| Compound | Space group | Method | Cohesive energy with spin-orbit coupling [eV/atom] |
|---|---|---|---|
| cubic Tl6MgI2Br6 | Fm-3m | ML-r2SCAN+rVV10 | 2.41 |
| trigonal Zn3SiNi3As2 | P-3m1 | ML-r2SCAN | 3.39 |
| trigonal Y2Mg2Sb2Pd | P3121 | ML-r2SCAN | 3.86 |
| orthorhombic RaMg2IrO5 (radium magnesium iridium oxide) | Immm | ML-r2SCAN | 5.11 |
| triclinic CoV2Te2O10 | P-1 | ML-r2SCAN | 4.86 |
| cubic Cs2SnGeBr6 | Fm-3m | ML-r2SCAN+rVV10 | 2.96 |
| SrTeS3 | Pna21 | ML-r2SCAN | 3.51 |
| ClIn6F2 | P2/m | ML-r2SCAN+rVV10 | 3.10 |
| Zn3GaFe4Ir4 | C2/m | ML-r2SCAN | 4.47 |
| Sc6Ge2AsTe3 | C2/m | ML-r2SCAN+rVV10 | 4.89 |
| monoclinic Tl3Co6Pd3Se3S8 | C2/m | ML-r2SCAN+rVV10 | 3.94 |
| tetragonal Y2NiRhBi2 intermetallic | P-4m2 | ML-r2SCAN | 4.30 |